# Values estimated by a neural network for possibly hypothetical materials

ML-GGA-PBEsol gives tetragonal CaGa2Al6 (space group P4/mmm, #123) a room-temperature resistivity of 11.1 micro-ohm cm.
ML-r2SCAN with HSE06 band edges gives a Mg-for-Al substitution in tetragonal aluminium sulphide (space group I41/amd, #141) (remark: further charges may be stable) an ε(0/−1) − E_v of 0.47 eV.